Output of a DFT surrogate for materials that may not exist

Within ML-r²SCAN+rVV10, triclinic W2SnSe6 (space group P-1) is found to have a formation energy of -0.5 eV per atom.
Within ML-DFT (r2SCAN), a dilute Sb impurity in omega-Hf is found to have a heat of solution from its element of -0.8 eV.